Properties predicted by machine learning (not first-principles results).

[ML-r2SCAN] orthorhombic Ni₄P₄IrRh₇ (space group Cmcm, no. 63), (130) surface plane: surface energy = 1.9 J/m2